Rough figures, taken from calculations and perturbed at random

With approximate hybrid DFT (HSE06), we obtain for the (Si_Hf + V_Hf) complex in hafnon (HfSiO₄) (remark: Si_Hf–v_Hf(-4) may not be converged; v_Hf(-4) may not be converged) a binding energy (positive if they attract) (Si_Hf(0) + v_Hf(-4) → Si_Hf–v_Hf(-4)) of 3.31 eV.